Rough figures, taken from calculations and perturbed at random.

At the approximate r2SCAN level, the energy relative to the main interface site (as an interstitial, in the interface) for the Ge/Si(111) heterojunction with O incorporated interstitially at the interface (impurity sheet density 1.95×10¹⁴ cm⁻²) is 0.02 eV.
For the energy relative to the main interface site (in place of Ge, in the interior of Si0.5Ge0.5) of a substitutional Sb impurity (Ge or Si site) at the Si0.5Ge0.5-on-Si(111) interface (impurity sheet density 1.95×10¹⁴ cm⁻²) (remark: the alloy is an ordered stand-in), approximate r2SCAN yields 0.08 eV.
The energy relative to the main interface site (in place of Si, in the second atomic layer of Si) that approximate r2SCAN assigns to an interfacial Zn_Ge or Zn_Si defect in the Ge/Si(111) heterostructure (impurity sheet density 1.95×10¹⁴ cm⁻²) is 0.68 eV.
Approximate HSE06 predicts the energy relative to the main interface site (in place of Ge, in the interior of Si0.75Ge0.25) for a substitutional S impurity (Ge or Si site) at the Si0.75Ge0.25-on-Si(110) interface (impurity sheet density 1.19×10¹⁴ cm⁻²) (remark: the alloy is an ordered stand-in) to be about -0.08 eV.
Turning to B in place of Al or Ga at the interface of Al0.25Ga0.75As on GaAs(001) (1.56×10¹⁴ per cm²), the approximate r2SCAN energy relative to the main interface site (in place of Ga, in the seventh atomic layer of GaAs) amounts to 0.0 eV.
With approximate HSE06, the energy relative to the main interface site (in place of Ge, in the second atomic layer of Si0.5Ge0.5) for substitutional P on Ge or Si sites at the Si0.5Ge0.5/Ge(001) interface (impurity sheet density 1.55×10¹⁴ cm⁻²) (remark: the alloy is an ordered stand-in) is about -0.02 eV.
For the energy relative to the main interface site (in place of Ga, in the interior of In0.25Ga0.75As) for substitutional Fe on the Ga or In site at the In0.25Ga0.75As/GaAs(001) heterointerface (impurity sheet density 1.56×10¹⁴ cm⁻²), the approximate r2SCAN value is -0.02 eV.
Approximate HSE06 | Be in place of Ga or In at the interface of In0.25Ga0.75As on GaAs(001) (1.56×10¹⁴ per cm²) | energy relative to the main interface site (in place of Ga, in the first atomic layer of GaAs) | about 0.0 eV
For the energy relative to the main interface site (as an interstitial, in the interior of Si) for interstitial Br at the Si/Si0.75Ge0.25(001) interface (impurity sheet density 1.66×10¹⁴ cm⁻²) (remark: the alloy is an ordered stand-in), the approximate r2SCAN value is about 0.1 eV.
For Ga in place of Ge or Si at the interface of Si0.5Ge0.5 on Si(001) (1.69×10¹⁴ per cm²) (remark: the alloy is an ordered stand-in), the energy relative to the main interface site (in place of Si, in the sixth atomic layer of Si) at the approximate r2SCAN level of theory is about 0.3 eV.
When the AlAs/GaAs(001) heterostructure with an interfacial As atom replaced by C (impurity sheet density 1.56×10¹⁴ cm⁻²) is treated with approximate r2SCAN, the energy relative to the main interface site (in place of As, in the second atomic layer of AlAs) is about 0.0 eV.
At the approximate HSE06 level, the energy relative to the main interface site (in place of Ge, in the second atomic layer of Ge) for an interfacial Ga_Ge or Ga_Si defect in the Ge/Si(111) heterostructure (impurity sheet density 1.95×10¹⁴ cm⁻²) is about 0.0 eV.
The approximate HSE06 prediction for the energy relative to the main interface site (in place of Ge, in the second atomic layer of Si0.5Ge0.5) of Tl in place of Ge or Si at the interface of Si0.5Ge0.5 on Si(110) (1.19×10¹⁴ per cm²) (remark: the alloy is an ordered stand-in) is 0.04 eV.
Estimated energy relative to the main interface site (in place of As, in the interior of Al0.5Ga0.5As) for the Al0.5Ga0.5As/GaAs(001) heterostructure with an interfacial As atom replaced by O (impurity sheet density 1.56×10¹⁴ cm⁻²) (approximate r2SCAN): -0.02 eV.
Q: What is the approximate r2SCAN energy relative to the main interface site (in place of Si, in the interior of Si) for an interfacial Te_Ge or Te_Si defect in the Ge/Si(111) heterostructure (impurity sheet density 1.95×10¹⁴ cm⁻²)? A: 0.03 eV.
For interstitial Cl at the Ge/Si0.25Ge0.75(001) interface (impurity sheet density 1.59×10¹⁴ cm⁻²) (remark: another sort of site lies lower; the alloy is an ordered stand-in), we find the approximate r2SCAN energy relative to the main interface site (as an interstitial, in the interior of Si0.25Ge0.75) to be about 0.0 eV.
